Predictions of a model fitted to DFT for known or invented materials.

ML-r²SCAN gives the (111) facet of orthorhombic MgGe2O5 (Pbam, orthorhombic) a γ_surf of 1.25 J m⁻².
ML-r²SCAN gives the (100) surface of W5Ir4 (I4/mmm) a γ_surf of 3.27 J m⁻².
ML-r²SCAN+rVV10 predicts that the (010) facet of orthorhombic SnOIH (Pnma, orthorhombic) has a γ_surf of 0.20 J m⁻².
ML-r²SCAN gives the (0001) facet of rhombohedral Co3Ni3S8 (R-3m, rhombohedral) a γ_surf of 0.81 J m⁻².
ML-r²SCAN+rVV10 gives the (041) surface of Y3Pd2Ag3 (Cmcm) a γ_surf of 1.30 J m⁻².
ML-r²SCAN+rVV10 gives the (211) surface of Nb2VPt (P42/mmc) a γ_surf of 2.82 J m⁻².
ML-r²SCAN gives the (010) surface of V4GaAlN2 (P2) a γ_surf of 1.95 J m⁻².
ML-r²SCAN predicts that the (100) facet of cubic TaIr2Si (Fm-3m, cubic) has a γ_surf of 1.40 J m⁻².
ML-r²SCAN gives the (001) facet of tetragonal Zn3Ni4Ge (I4/mmm, tetragonal) a γ_surf of 1.76 J m⁻².
ML-r²SCAN gives the (130) facet of tetragonal Ga3Zn3Al4B3C3N8 (I4, tetragonal) a γ_surf of 1.74 J m⁻².
ML-r²SCAN predicts that the (100) surface of Sn2OF5 (C2/m) has a γ_surf of 0.26 J m⁻².
ML-r²SCAN gives the (10-11) facet of trigonal NC (P3m1, trigonal) a γ_surf of 0.17 J m⁻².
ML-r²SCAN predicts that the (10-1) surface of Hf2Ti4Al3N3 (C2/c) has a γ_surf of 1.99 J m⁻².
ML-r²SCAN gives the (20-25) facet of rhombohedral Ru7Mn6 (R-3m, rhombohedral) a γ_surf of 2.28 J m⁻².
ML-PBEsol gives the (110) facet of orthorhombic Zn4Y3Si4 (Immm, orthorhombic) a γ_surf of 1.20 J m⁻².
ML-r²SCAN predicts that the (001) facet of monoclinic Zn3Mg9Y (C2/m, monoclinic) has a γ_surf of 0.92 J m⁻².